Output of a DFT surrogate for known or invented materials (not calculations):

Within ML-DFT-r2SCAN, a rhombohedral CuCo₃Ge₄(0001) slab (space group R3) is found to have a surface energy of 1.19 J/m².